Estimates, from a fitted model

For each compound: ML-estimated atomic volume [Å^3]; ML-estimated melting temperature T_m [K]; ML-estimated bulk modulus [GPa]; ML-estimated thermal conductivity [W/(m K)]
TaAgS2O7 | 13.73, 963, 39, 1.5
CsSiAs3Au4 [Pnma, orthorhombic] | 24.3, 1006, 43, 1.2
NaC2H5S | 11.80, 407, 11, 2.3
TiFe2Ni5O10 [Pnma, orthorhombic] | 10.18, 1758, 180, 4.7
MoCs5Ge6O3F3 | 25.6, 909, 27, 0.9
LaSbSe2Cl2 | 27.6, 981, 35, 0.67
RbZnMoClO4 | 19.79, 1048, 25, 1.6
Rb3Ta11H9N3 [P2_1/c, monoclinic] | 13.79, 1338, 100, 15
SrDy2Mn2O7 | 12.23, 2102, 150, 2.3
Re3Te7Br7 | 30.5, 801, 21, 1.1
NbIr0.9Rh0.1Ga | 15.63, 1757, 220, 5.0
KLuO2 [R-3m, rhombohedral] | 15.27, 2240, 90, 5.9
Gd2Mn3Au9As7 | 19.06, 1110, 90, 2.0
Mn2SrSeO6 | 13.65, 1355, 69, 1.6
La12As6O17 | 18.07, 1971, 90, 2.6
CsTbV4O12 [P2_1, monoclinic] | 15.97, 1324, 51, 1.9